# A fitted model's guesses for real and hypothetical materials

Calculations on orthorhombic Zn3SeS2(103) [Imm2] with ML-r²SCAN yield an IP of 6.2 eV. Calculations on the (114) surface of V2OCl4 [P42/mmc] with ML-r2SCAN+rVV10 yield an IP of 6.1 eV. With ML-r²SCAN, we obtain for triclinic Li2UW2O10(100) [P-1] an IP of 7.6 eV. Calculations on rhombohedral CsK2Ag3P2(11-23) [R-3m] with ML-r2SCAN+rVV10 yield an IP of 2.9 eV. Calculations on orthorhombic AgVP2S6(110) [P21212] with ML-r2SCAN+rVV10 yield an IP of 5.7 eV. With ML-r²SCAN, we obtain for the (110) surface of Pt2In2O7 [Fd-3m] an IP of 5.6 eV. With ML-r²SCAN, we obtain for the (110) surface of Ga7SbSi8O28 [P1] an IP of 7.0 eV. With ML-r²SCAN, we obtain for monoclinic Y2CuS4(11-1) [P21/c] an IP of 5.5 eV. With ML-r²SCAN, we obtain for orthorhombic cadmium peroxide(010) [Cmmm] an IP of 5.1 eV. Calculations on tetragonal zinc orthogermanate(110) [I-42d] with ML-r²SCAN yield an IP of 7.6 eV. Calculations on tetragonal ordered Cd0.8Hg0.2Te(100) [I-4] with ML-r2SCAN+rVV10 yield an IP of 5.4 eV. Calculations on orthorhombic Sr3TaP3O(001) [Pnma] with ML-r2SCAN+rVV10 yield an IP of 3.9 eV. With ML-r²SCAN, we obtain for beta-Na2PO3F(001) an IP of 6.3 eV. Calculations on monoclinic Ca4Ag2O7(001) [P21/c] with ML-r²SCAN yield an IP of 4.8 eV. With ML-r2SCAN+U+rVV10, we obtain for tetragonal AlMoO4(110) [I41md] an IP of 6.3 eV. Calculations on tetragonal ordered Hf0.5Zr0.5O2(001) [P-4m2] with ML-r²SCAN yield an IP of 7.7 eV.